Surrogate-model predictions

hexagonal Zn(10-10) on top of trigonal SrMg2N2(0001) by ML-r²SCAN+rVV10 (remark: this method failed a lab check: work of separation) → work of separation 1.08 J/m²
Im-3m Na(111) on P63/m Ba4Ta2O9(0001) by ML-r²SCAN+rVV10 (remark: this method failed a lab check: work of separation) → work of separation 0.66 J/m²
TiN(001) bonded to ZrO2(001) (tetragonal zirconia type) by ML-r²SCAN+rVV10 (remark: this method failed a lab check: a work of adhesion's change between two substrates) → work of separation 1.02 J/m²
Im-3m Mo(110) on C2/c BiVO4(11-1) by ML-r²SCAN+rVV10 (remark: this method failed a lab check: work of separation) → work of separation 1.9 J/m²
Tl(0001) bonded to fluorite-type BaF2(110) by ML-r²SCAN+rVV10 (remark: this method failed a lab check: a work of adhesion's change between two substrates) → work of separation 0.33 J/m²
AgMg(110) on Ta3N5(110) (pseudobrookite structure) by ML-r²SCAN+rVV10 (remark: this method failed its lab check) → work of separation 1.34 J/m²
tetragonal Pa(101) on top of cubic YSb(100) by ML-r²SCAN+rVV10 → work of separation 2.01 J/m²
tetragonal V3B2(201) on top of tetragonal Pt2Si(100) by ML-r²SCAN+rVV10 → work of separation 4.24 J/m²
tetragonal Ca4As2O(001) on top of cubic Bi12SiO20(100) by ML-r²SCAN+rVV10 → work of separation 1.43 J/m²
orthorhombic LaRh(001) on top of rhombohedral MgCN2(01-12) by ML-r²SCAN+rVV10 (remark: this method failed a lab check: work of separation) → work of separation 0.81 J/m²
hexagonal Pd2Si(10-10) on top of cubic TmAu(110) by ML-r²SCAN+rVV10 → work of separation 2.92 J/m²
cubic HoTl(111) on top of hexagonal GaN(10-10) by ML-r²SCAN+rVV10 (remark: this method failed a lab check: work of separation) → work of separation 2.23 J/m²
Fm-3m Co(100) on P63/mmc NiAs(10-10) by ML-r²SCAN+rVV10 → work of separation 2.79 J/m²
P6322 BaAl2O4(0001) on R-3m B6O(10-11) by ML-r²SCAN+rVV10 → work of separation 3.23 J/m²
cubic Bi12SiO20(110) on top of cubic ZrO2(110) by ML-r²SCAN+rVV10 → work of separation 1.6 J/m²
P4/mbm Nb3B2(100) on Pnnm Ti2Se(110) by ML-r²SCAN+rVV10 → work of separation 4.32 J/m²
hexagonal Ti5Si3(0001) on top of rhombohedral Th3N4(0001) by ML-r²SCAN+rVV10 (remark: this method failed a lab check: work of separation) → work of separation 2.15 J/m²
cubic CdF2(111) on top of cubic Cs2ZrCl6(111) by ML-r²SCAN+rVV10 → work of separation 0.37 J/m²
cubic NbN(100) on top of cubic Na(110) by ML-r²SCAN+rVV10 → work of separation 0.72 J/m²
Ce(111) bonded to molybdenum disilicide-type MoSi2(110) by ML-r²SCAN+rVV10 (remark: this method has passed no lab check, and failed one on pairs that react) → work of separation 2.93 J/m²
cubic NiAl(110) on top of rhombohedral AlF3(11-20) by ML-r²SCAN+rVV10 (remark: this method failed a lab check: work of separation) → work of separation 0.62 J/m²
cubic Cu(111) on top of orthorhombic BaBr2(100) by ML-r²SCAN+rVV10 (remark: this method failed a lab check: work of separation) → work of separation 0.5 J/m²
hexagonal MoP(10-10) on top of orthorhombic BeSiN2(010) by ML-r²SCAN+rVV10 (remark: this method failed a lab check: work of separation) → work of separation 1.12 J/m²
tetragonal TiAlN2(001) [rock salt (100)] on top of hexagonal Mo2GaC(10-12) by ML-r²SCAN+rVV10 → work of separation 3.09 J/m²